Learned estimates of DFT results for real and hypothetical materials (not simulated directly):

KMgF3(100) grown on MgAl2O4(100), lattice match 2
functional: ML-r²SCAN+rVV10 with HSE06 band edges
valence band discontinuity ΔE_v (positive if higher in the film): -1.8 eV

LiC(101) grown on Li2AgSb(110), lattice match 3
functional: ML-r²SCAN+rVV10 with HSE06 band edges
valence band discontinuity ΔE_v (positive if higher in the film): -4.3 eV

C2/c ZnSiO3(100) on Cmcm InVO4(010)
functional: ML-r²SCAN+rVV10 with HSE06 band edges
valence band discontinuity ΔE_v (positive if higher in the film): 0.9 eV

CaCl2(100) grown on CuGaSe2(101)
functional: ML-r²SCAN+rVV10 with HSE06 band edges
valence band discontinuity ΔE_v (positive if higher in the film): -3.0 eV

P-3m1 SnSe2(0001) on I4/m Ba2MgWO6(101), fit 3
functional: ML-r²SCAN+rVV10 with HSE06 band edges
valence band discontinuity ΔE_v (positive if higher in the film): -0.4 eV

WS2(0001) grown on BAsO4(100)
functional: ML-r²SCAN+rVV10 with HSE06 band edges
valence band discontinuity ΔE_v (positive if higher in the film): 5.7 eV

KCuO2(110) grown on BaS3(001)
functional: ML-r²SCAN+rVV10 with HSE06 band edges
valence band discontinuity ΔE_v (positive if higher in the film): 0.3 eV

rhombohedral Al2O3(01-12) grown on BP(110)
functional: ML-r²SCAN+rVV10 with HSE06 band edges
valence band discontinuity ΔE_v (positive if higher in the film): -4.3 eV

LuVO4(100) grown on MgWO4(110)
functional: ML-r²SCAN+rVV10 with HSE06 band edges
valence band discontinuity ΔE_v (positive if higher in the film): 0.0 eV

Pnma GeS(100) on Pnma NdBO3(100)
functional: ML-r²SCAN+rVV10 with HSE06 band edges
remark: 4f levels left out
valence band discontinuity ΔE_v (positive if higher in the film): 2.8 eV

P4/nmm BiOBr(001) on Pmn21 Cu2MgSiS4(010)
functional: ML-r²SCAN+rVV10 with HSE06 band edges
valence band discontinuity ΔE_v (positive if higher in the film): -1.9 eV

AlInAs2(112) [zincblende (110)] grown on Ba3As14(010)
functional: ML-r²SCAN+rVV10 with HSE06 band edges
valence band discontinuity ΔE_v (positive if higher in the film): 0.4 eV

AlTaO4(001) grown on HfSiO4(110)
functional: ML-r²SCAN+rVV10 with HSE06 band edges
valence band discontinuity ΔE_v (positive if higher in the film): 0.2 eV

Pnnm FeP2(010) on P4/mbm RbAlF4(001)
functional: ML-r²SCAN+rVV10 with HSE06 band edges
valence band discontinuity ΔE_v (positive if higher in the film): 1.3 eV

R-3m KYS2(10-14) on Pnnm InS(010)
functional: ML-r²SCAN+rVV10 with HSE06 band edges
valence band discontinuity ΔE_v (positive if higher in the film): -0.5 eV

In5Cl9(01-12) grown on hexagonal MoTe2(0001)
functional: ML-r²SCAN+rVV10 with HSE06 band edges
valence band discontinuity ΔE_v (positive if higher in the film): -2.2 eV

TmOI(001) grown on GaAs(110)
functional: ML-r²SCAN+rVV10 with HSE06 band edges
remark: 4f levels left out
valence band discontinuity ΔE_v (positive if higher in the film): -1.5 eV

MgF2(101) grown on MgV2O6(001)
functional: ML-r²SCAN+rVV10 with HSE06 band edges
valence band discontinuity ΔE_v (positive if higher in the film): -2.2 eV

BaO2(001) grown on Lu2Ti2O7(100)
functional: ML-r²SCAN+rVV10 with HSE06 band edges
valence band discontinuity ΔE_v (positive if higher in the film): 0.9 eV

AlGaAs2(100) [zincblende (110)] grown on ZnAl2O4(111)
functional: ML-r²SCAN+rVV10 with HSE06 band edges
valence band discontinuity ΔE_v (positive if higher in the film): 2.9 eV

cubic CdS(111)A grown on cubic ZnS(110)
functional: ML-r²SCAN+rVV10 with HSE06 band edges
valence band discontinuity ΔE_v (positive if higher in the film): 0.0 eV

F-43m SiC(100) on P21/c TaON(11-1)
functional: ML-r²SCAN+rVV10 with HSE06 band edges
valence band discontinuity ΔE_v (positive if higher in the film): 0.9 eV

AlN(11-20) grown on BaF2(111)
functional: ML-r²SCAN+rVV10 with HSE06 band edges
valence band discontinuity ΔE_v (positive if higher in the film): 4.0 eV

Cu2CdSnS4(001) grown on InAs(100)
functional: ML-r²SCAN+rVV10 with HSE06 band edges
valence band discontinuity ΔE_v (positive if higher in the film): -0.9 eV